Estimates, from a fitted model

Columns: ML-estimated bandgap [eV]; ML-estimated thermal conductivity κ [W/(cm K)]
K$_{0.61}$Cs$_{0.39}$Cl, 8.2 0.016
Cs$_{2}$VTlS$_{4}$, 2.0 0.0057
Pb$_{0.5}$Si$_{0.5}$O$_{2}$, 2.8 0.073
Ca$_{6}$Mg$_{2}$ZrP$_{4}$O$_{20}$, 6.1 0.020
Y$_{0.995}$Eu$_{0.005}$PSe$_{4}$, 2.0 0.019
WSe$_{1.97}$O$_{0.03}$, 1.6 0.26
Pd$_{2}$Tl$_{3}$CuSe$_{12}$, 0.8 0.011
CuZrS$_{3}$, 1.3 0.016
Ba$_{4}$Sb$_{3}$Se$_{8}$Cl, 1.5 0.0056
Zr$_{0.999}$Ca$_{0.001}$CO$_{3}$, 4.7 0.066
Na$_{2}$Ce$_{2}$Si$_{2}$SnS$_{9}$, 2.4 0.010
SrCs$_{4}$(BO$_{3}$)$_{2}$, 4.4 0.009
Mn(NCO)$_{2}$, 4.6 0.037
Li$_{3}$AlAs$_{2}$, 1.9 0.057
AgFe2InSe4, 1.3 0.018
CrTa0.97Re0.03O4, 2.6 0.050
RbI$_{0.9}$Cl$_{0.1}$, 5.9 0.015
Rb0.98Na0.02Br, 7.0 0.020
Ce$_{2}$Al$_{2}$Cd$_{3}$S$_{9}$, 2.7 0.013
Li$_{7}$Br$_{13}$, 3.0 0.009
ScAlCoAs$_{3}$O$_{12}$, 3.5 0.031
LiNb$_{2.9}$Bi$_{0.1}$O$_{8}$ (P2$_{1}$/c, monoclinic), 3.5 0.028
NdSeCl, 2.3 0.014
Sr(AuTe)2, 1.0 0.011
AlIn$_{1.9}$Ga$_{0.1}$P$_{3}$, 2.2 0.09
SnS$_{0.6}$Se$_{0.4}$, 1.0 0.011
SrLa$_{4}$Sb$_{2}$S$_{10}$, 1.9 0.008
CrAsSF, 1.1 0.052
Cd$_{0.5}$Zn$_{1.5}$PbO$_{4}$, 2.0 0.035
NdYS$_{3}$, 2.3 0.016
Sr$_{0.03}$Mn$_{0.97}$Cr$_{2}$O$_{4}$, 2.7 0.076
Hg$_{3}$Rb$_{2}$Te$_{4}$ (Ibam, orthorhombic), 1.7 0.0036